Approximate values from a learned model for real and hypothetical materials

ML-r²SCAN run on ZrNi2Ge2 [I4/mmm] finished: absorptive part ε2 of the interband dielectric function averaged from 800 to 2500 nm = 22.8
ML-r²SCAN run on Sc2Rh5Ti [P-1] finished: absorptive part ε2 of the interband dielectric function averaged from 800 to 2500 nm = 49.5
ML-r²SCAN run on Ta6Zn2In [Immm] finished: absorptive part ε2 of the interband dielectric function averaged from 800 to 2500 nm = 42.9
ML-r²SCAN run on Ir2Zn3Ga8 [C2/m] finished: absorptive part ε2 of the interband dielectric function averaged from 800 to 2500 nm = 40.7